ML estimates for materials that may not exist (not simulated directly):

We ran ML-r²SCAN on KTP-type NaVPO4F and found that its bulk modulus is 84 GPa.

When the Ge/Si0.875Ge0.0625Sn0.0625 interface, (110) orientation, at the in-plane lattice constant of ZnS0.4Te0.6 is calculated with ML-HSE06 + spin-orbit coupling (remark: this method failed a lab check), the conduction band offset of Si0.875Ge0.0625Sn0.0625 with respect to Ge is -0.08 eV.

When the (10-10) surface plane of Nb4Ca5O15 (No. 165) (from the bulk band edges) is calculated with ML-HSE, the ionization energy is 7.05 eV.

We ran ML-r²SCAN on Cu2GeSe2S (Cmc21) and found that its high-frequency dielectric constant is 12.7.

When melt-quenched amorphous Ti80Sn10Se10 is calculated with ML-r²SCAN with HSE06's shift (remark: a learned potential made the glass; this method failed a lab check), the predicted Tauc gap is 2.74 eV.

When ReHf2O15P3 (No. 2) is calculated with ML-r²SCAN, the bulk modulus is 40.6 GPa.

We ran ML-r²SCAN+rVV10 on CdSrFr4Po4 (No. 23) and found that its shear elastic modulus is 4.48 GPa.

When the PbHf0.25Ge0.75O3/AgNbO3 interface, (001) orientation, at the in-plane lattice constant of Ba0.5Pb0.5HfO3 is calculated with an ML model of a dielectric-dependent hybrid + spin-orbit coupling (remark: this method failed a lab check), the conduction band offset of AgNbO3 with respect to PbHf0.25Ge0.75O3 is -0.57 eV.

We ran ML-r²SCAN with hybrid band edges on Al0.8Ti0.2O1.6 on a single-layer MoS2 substrate (remark: a learned potential made the glass; this method failed a lab check) and found that its conduction band offset of Al0.8Ti0.2O1.6 with respect to MoS2 is 1.66 eV.

We ran ML-r²SCAN on Ir2Ti2TaSc (No. 164) and found that its E_form is -0.74 eV/atom.

When TiCrF6 (No. 139) is calculated with ML-r²SCAN+U, the me* is 3.4 m_e.

We ran ML-r²SCAN on GaAcO3 (No. 221) and found that its bulk modulus is 194 GPa.

When YAg2In2 (Pnma) is calculated with ML-r²SCAN, the unscreened plasma frequency is 3.73 eV.

We ran ML-r²SCAN on the (10-10) surface plane of Hf4SiN3 (No. 194) and found that its surface energy γ is 1.74 J m-2.

When TmKTe2 (No. 166) is calculated with ML-r²SCAN and r²SCAN+rVV10, the high-frequency dielectric constant is 5.94.

When the (103) surface plane of Mg3SeTe2 (No. 71) (from the bulk band edges) is calculated with ML-r²SCAN, the ionization energy is 4.86 eV.

We ran ML-r²SCAN on ZnGeS3 (No. 14) and found that its direction-averaged phonon thermal conductivity of the isotopically pure crystal at room temperature from the Boltzmann transport equation with r2SCAN is 2.95 W/(m K).

We ran ML-r²SCAN on ZnPd2Sc2 (No. 71) and found that its bulk modulus is 113 GPa.

When Sn4Ni3 (No. 166) is calculated with ML-r²SCAN, the room-temperature resistivity is 7.5 μΩ-cm.

When the (1-11) surface plane of In2ZnSiAs2N2 (No. 2) is calculated with an ML model of the study of adsorption in HSE06 (starting from r²SCAN's structures), the ΔE_S* (HSE06) is -0.55 eV.

We ran ML-r²SCAN+rVV10 with HSE06 band edges on ThOS(001) deposited on CsCuO(110) and found that its valence band offset of ThOS with respect to CsCuO is -1.62 eV.

When aluminum substituting for magnesium in PtMgC2 (No. 122) is calculated with ML-HSE (remark: further charges may be stable), the trap level Et − Ev (0/+) is 0.86 eV.

We ran ML-r²SCAN on Pt3BaGe (No. 99) and found that its room-temperature resistivity is 14.3 μΩ-cm.

When Pnnm FeP2(010) on C2/c YNbO4(010) is calculated with ML-r²SCAN+rVV10 (remark: this method failed a lab check), the interfacial work of separation is 0.61 J m-2.

We ran ML-r²SCAN with HSE06's shift on melt-quenched amorphous 75TiO2-14SrO-7SnO2-4ZrO2 (mol%) (remark: a learned potential made the glass; this method failed a lab check) and found that its predicted Tauc gap is 4.12 eV.

We ran ML-r²SCAN on Sr2GePoO6 (No. 225) and found that its electronic contribution to the dielectric constant from r2SCAN is 5.07.

When Tl-doped Ru at 800 K is calculated with ML-r²SCAN, the free energy of grain boundary segregation is -0.95 eV.

When O vacancy in Sn(TeO3)2 (P21/c) is calculated with ML-HSE (remark: further charges may be stable), the acceptor ionization energy (-/0) is 3.89 eV.

We ran ML-r²SCAN+rVV10 on the (010) surface plane of IrBi2O5 (No. 14) and found that its surface energy γ is 0.77 J m-2.

We ran ML-r²SCAN with HSE06 band edges on a CrSi contact on c-BN(001) (remark: this method failed a lab check) and found that its n-type Schottky barrier height is 3.14 eV.

We ran ML-r²SCAN on crystalline Ag3Mg on amorphous Al2O3 with 7 O/nm² between them (remark: a learned potential made the glass; this method failed a lab check) and found that its Φm,eff is 5.33 eV.

We ran ML-r²SCAN+rVV10 on melt-quenched amorphous 43.5La2O3-38.7HfO2-17.7Al2O3 (mol%) (remark: a learned potential made the glass) and found that its modulus of elasticity is 98 GPa.